Compound & Symmetry & Theory & Poisson's coefficient ν \\
\hline
Mg$_{2}$Fe$_{2}$O$_{5}$ & Ima2 & ML-r2SCAN+U & 0.304 \\